| compound | symmetry | system | theory | remark | (0/-) thermodynamic transition level above the valence band edge [eV] |
|---|---|---|---|---|---|
| AlSiO3 | P-31m | F on O's site | ML-HSE06 hybrid DFT | further charges may be stable | 4.96 |
| LaSe2 | P21/c, #14 | nitrogen dopant on a selenium site | ML-DD-RSH-CAM | further charges may be stable | 0.05 |
| RbCdClF2 | P4mm | Ca on Rb's site | ML-HSE06 hybrid DFT | further charges may be stable | 4.43 |
| BaSc2Si3O10 | P21/m, #11 | manganese dopant on a scandium site | ML-HSE06 hybrid DFT | further charges may be stable | 2.84 |
| WMoSe2S2 | P-6m2, #187 | tantalum dopant on a tungsten site | ML-HSE06 hybrid DFT | further charges may be stable | 0.06 |
| BaMg2(CO3)2F2 | Cmcm, #63 | nitrogen dopant on an oxygen site | ML-r2SCAN with HSE06 band edges | further charges may be stable | 3.19 |
| CsAsSe2 | Pbca, #61 | fluorine dopant on a selenium site | ML-r2SCAN+rVV10 with HSE06 band edges | further charges may be stable | 1.11 |
| CuZn3InS5 | P1, #1 | lithium dopant on a zinc site | ML-r2SCAN with HSE06 band edges | further charges may be stable | 0.17 |
| MgBe2Se3 | Cc, #9 | antisite magnesium on the selenium sublattice | ML-HSE06 hybrid DFT | further charges may be stable | 3.11 |
| ordered In0.125Al0.875N | Cm, #8 | interstitial nitrogen | ML-r2SCAN with HSE06 band edges | further charges may be stable | 2.73 |
| Hf2MoO4(PO4)2 | Pmm2, #25 | aluminum dopant on a hafnium site | ML-HSE06 hybrid DFT | further charges may be stable | 1.05 |
| MgCO3 | R-3, #148 | antisite magnesium on the carbon sublattice | ML-r2SCAN with HSE06 band edges | further charges may be stable | 2.73 |
| La2Zr2O7 | Fd-3m, #227 | nickel dopant on a zirconium site | ML-r2SCAN with HSE06 band edges | further charges may be stable | 1.71 |
| BiRhS | P213, #198 | phosphorus dopant on a sulfur site | ML-HSE06 hybrid DFT | further charges may be stable | 0.00 |
| Si3As4 | P-43m | As vacancy | ML-DD-RSH-CAM | further charges may be stable | 0.46 |
| GaN | P63mc, #186 | magnesium dopant on a gallium site | ML-HSE06 hybrid DFT | further charges may be stable | 0.22 |
| Ba7Zr(GaO3)6 | R-3, #148 | oxygen vacancy | ML-DD-RSH-CAM | further charges may be stable | 6.25 |
| olivine Fe2SiS4 | - | carbon dopant on an iron site | ML-HSE06 hybrid DFT | further charges may be stable | 1.35 |
| SrAl2Te4 | P4/nbm | Sr on Al's site | ML-r2SCAN+rVV10 with HSE06 band edges | further charges may be stable | 0.45 |
| Ag2GaAlS4 | I-4, #82 | antisite sulfur on the aluminum sublattice | ML-HSE06 hybrid DFT | further charges may be stable | 1.16 |
| Ba2P2S6 | P21/c | Ir on S's site | ML-r2SCAN+rVV10 with HSE06 band edges | further charges may be stable | 2.26 |
| CaAs2O6 | P-31m, #162 | germanium dopant on an arsenic site | ML-r2SCAN with HSE06 band edges | further charges may be stable | 1.79 |
| BeS | P63mc, #186 | lithium dopant on a beryllium site | ML-HSE06 hybrid DFT | further charges may be stable | 0.39 |
| Cs2SiSeS2 | C2/m, #12 | antisite cesium on the selenium sublattice | ML-r2SCAN+rVV10 with HSE06 band edges | further charges may be stable | 2.81 |
| Ag6Cd3Sb4Se9S3 | P1, #1 | silver vacancy | ML-r2SCAN with HSE06 band edges | further charges may be stable | 0.04 |
| Mg3(BO3)2 | Pnnm | N on O's site | ML-HSE06 hybrid DFT | further charges may be stable | 2.87 |
| zircon-type YVO4 | - | interstitial vanadium | ML-r2SCAN with HSE06 band edges | further charges may be stable | 4.13 |
| high-temperature La2WO6 | - | copper in an interstitial position | ML-DD-RSH-CAM | further charges may be stable | 4.95 |
| SrSnTeO6 | P312, #149 | fluorine dopant on an oxygen site | ML-r2SCAN with HSE06 band edges | further charges may be stable | 3.62 |
| ordered Mg0.75Cd0.25Te | P-4m2, #115 | lithium dopant on a magnesium site | ML-r2SCAN+rVV10 with HSE06 band edges | further charges may be stable | 0.48 |
| SrGa(BO3)F2 | P63/m, #176 | antisite oxygen on the fluorine sublattice | ML-HSE06 hybrid DFT | further charges may be stable | 2.60 |
| Cu2BeSiSe4 | I-42m, #121 | chromium dopant on a copper site | ML-HSE06 hybrid DFT | further charges may be stable | 1.58 |